{"compound": "Ba3La on amorphous ZrO2", "method": "ML-r2SCAN", "remark": "a learned potential made the glass; this method failed a lab check", "effective work function of the metal on the dielectric [eV]": 3.56}